Predictions of a model fitted to DFT for real and hypothetical materials:

1. LaAlO3(110) [Pm-3m] deposited on BN(0001) [P63/mmc]: ML-r2SCAN+rVV10 with HSE06 band edges barrier height for holes going from LaAlO3 to BN -0.85 eV
2. InSb(110) [F-43m] deposited on WSe2(0001) [P63/mmc]: ML-r2SCAN+rVV10 with HSE06 band edges barrier height for holes going from InSb to WSe2 0.50 eV
3. AlN(11-20) [P63mc] deposited on LiCl(100) [Fm-3m], lattice match 2: ML-r2SCAN+rVV10 with HSE06 band edges barrier height for holes going from AlN to LiCl 1.56 eV
4. PbTe(100) [Fm-3m] deposited on PtS2(0001) [P-3m1]: ML-r2SCAN+rVV10 with HSE06 band edges barrier height for holes going from PbTe to PtS2 0.78 eV
5. P4/nmm NaMgAs(001) on Cc BiScO3(010): ML-r2SCAN+rVV10 with HSE06 band edges barrier height for holes going from NaMgAs to BiScO3 2.57 eV
6. F-43m LiAlGe(110) on P-62m CaP(10-10): ML-r2SCAN+rVV10 with HSE06 band edges barrier height for holes going from LiAlGe to CaP 0.63 eV
7. Mg2Si(110) [Fm-3m] deposited on Ho2O3(100) [Ia-3]: ML-r2SCAN+rVV10 with HSE06 band edges (remark: 4f levels left out) barrier height for holes going from Mg2Si to Ho2O3 4.00 eV
8. InSe(0001) [P-6m2] deposited on La2Zr2O7(110) [Fd-3m]: ML-r2SCAN+rVV10 with HSE06 band edges barrier height for holes going from InSe to La2Zr2O7 0.88 eV